Machine-learning estimates, not calculations

{"compound": "ordered Hf0.5Zr0.5O2", "space_group": "Pc", "system": "P dopant on a Zr site adjacent to interstitial O, compositionally ordered alloy", "method": "surrogate HSE06", "E_bind ((P_Zr-O_i)[-3] formed from P_Zr[-1] + O_i[-2], > 0 is attractive) [eV]": 0.66}
{"compound": "monoclinic ZrO2", "space_group": "P21/c", "system": "Sc on Zr's site next to interstitial Cr", "method": "surrogate HSE06", "E_bind ((Sc_Zr-Cr_i)[+1] formed from Sc_Zr[-1] + Cr_i[+2], > 0 is attractive) [eV]": 0.78}
{"compound": "zinc-blende gallium arsenide", "space_group": "F-43m", "system": "Be dopant on a Ga site adjacent to an In dopant on a Ga site", "method": "ML-predicted HSE06", "E_bind ((Be_Ga-In_Ga)[-1] formed from Be_Ga[-1] + In_Ga[0], > 0 is attractive) [eV]": 0.02}
{"compound": "monoclinic HfO2", "space_group": "P21/c", "system": "Ti on Hf's site next to W on Hf's site", "method": "ML-HSE06", "remark": "shallow levels aren't counted", "transition level ε(+1/0) measured from the VBM [eV]": 3.45}